Machine-learning estimates, not calculations

- orthorhombic Si2N2O, nearest-neighbor pair of interstitial C and La at a Si site: ML-predicted HSE06 fixed-charge binding energy for La_Si(0) + C_i(+1) → La_Si–C_i(+1) 2.18 eV
- argutite (GeO2), S substituting for O directly beside the V_O defect: surrogate HSE06 pair binding energy (S_O(+2) + v_O(+2) → S_O–v_O(+4)) -0.18 eV
- α-Al2O3, Al vacancy paired with a C atom at an interstitial site: estimated HSE06 stabilization energy of the pair in v_Al(-3) + C_i(-2) → v_Al–C_i(-5) -1.26 eV
- wurtzite BeO, Cu-on-Be substitution directly beside B substituting for Be: ML-predicted HSE06 binding energy with the Fermi level at mid-gap 1.03 eV
- zinc-blende Si$_{0.5}$Ge$_{0.5}$, complex formed by interstitial fluorine and interstitial vanadium, an ordered alloy: ML-estimated HSE06 binding energy E$_{b}$ for $\mathrm{F_{i}}$ (q = -1) + $\mathrm{vanadium_{i}}$ (q = +2) ⇌ ($\mathrm{F_{i}}$-$\mathrm{vanadium_{i}}$) (q = +1) (positive if bound) 1.06 eV
- cubic diamond (C), complex of an extra Cr atom between lattice sites and S at a site normally held by C at nearest-neighbour separation: surrogate HSE06 reaction energy gain for S_C(+2) + Cr_i(+1) → S_C–Cr_i(+3) -1.59 eV
- α-quartz SiO2, Sn_Si-Be_i complex: estimated HSE06 binding energy evaluated at mid-gap 0.9 eV
- α-SnO (P4/nmm), Cu on Sn's site next to Ge on Sn's site: ML-estimated HSE06 defect-pair binding energy for Cu_Sn(-1) + Ge_Sn(0) → Cu_Sn–Ge_Sn(-1) 0.05 eV
- bixbyite In2O3, N on O's site next to P on O's site: ML-predicted HSE06 binding energy (positive if they attract) (N_O(+2) + P_O(+3) → N_O–P_O(+5)) 1.62 eV
- wurtzite GaN, one C atom in place of a host Ga atom directly beside Ag on the Ga sublattice: ML-HSE06 defect-pair binding energy for Ag_Ga(+1) + C_Ga(+1) → Ag_Ga–C_Ga(+2) 1.16 eV
- monoclinic HfO2, As-on-O substitution adjacent to Sc at a site normally held by Hf: ML-HSE06 complex binding energy with E_F at mid-gap -0.12 eV
- In0.5Ga0.5As, with In and Ga in alternate (001) planes (the real alloy is mostly random), F interstitial directly beside the In monovacancy: surrogate HSE06 pair binding energy at total charge -1 1.2 eV
- rutile (TiO2), nearest-neighbour configuration of Mg on the Ti sublattice and an extra Mn atom between lattice sites: ML-predicted HSE06 complex binding energy for total charge 0 0.53 eV
- 2H-WS2 (P63/mmc), Ag_W substitution next to Sb in place of one W atom: surrogate HSE06 neutral complex dissociation energy 0.28 eV
- cubic BN, complex of a single Fe interstitial and substitutional Lu on the B site at nearest-neighbour separation: ML-estimated HSE06 equilibrium binding energy at the valence band's top 0.49 eV
- InGaZnO4 (P2/m), Y on the Ga site beside substitutional Cd on the Ga sublattice, an ordered alloy: ML-estimated HSE06 pair binding energy (Cd_Ga(-1) + Y_Ga(0) → Cd_Ga–Y_Ga(-1)) 0.05 eV
- rhombohedral LaAlO3, nearest-neighbour pair of one Be atom in an interstitial position and the Si_Al substitutional defect: estimated HSE06 fixed-charge binding energy (q = +3) -0.13 eV
- monoclinic ZrO2, interstitial beryllium paired with an O_i interstitial: ML-HSE06 complex binding energy with E_F at the host's own trapped hole's level -1.12 eV
- c-Si, one Si atom in an interstitial position and Co at an interstitial site on neighbouring sites: ML-estimated HSE06 binding energy of the 0 complex 1.56 eV
- zinc-blende ZnSe (F-43m), O_i defect as a nearest neighbour of N at a site normally held by Se: ML-estimated HSE06 equilibrium binding energy at mid-gap 0.53 eV
- β-Si3N4, nearest-neighbor pair of a V_Si vacancy and Lu on the Si site: estimated HSE06 binding energy (positive if they attract) (Lu_Si(+1) + v_Si(0) → Lu_Si–v_Si(+1)) 2.98 eV
- wurtzite AlN (P63mc), Sn in place of one Al atom beside Si in place of one Al atom: estimated HSE06 binding energy (positive if they attract) (Si_Al(+1) + Sn_Al(-1) → Si_Al–Sn_Al(0)) 0.81 eV
- zinc-blende InP, pair made of a cobalt interstitial defect and a vanadium interstitial defect: surrogate HSE pairing energy (energy cost of separating the pair) for Fermi level at the conduction band minimum 0.55 eV
- HfZrO4 (Pc), Ge on Hf's site next to N on O's site, an ordered alloy: ML-predicted HSE06 neutral binding energy 0.65 eV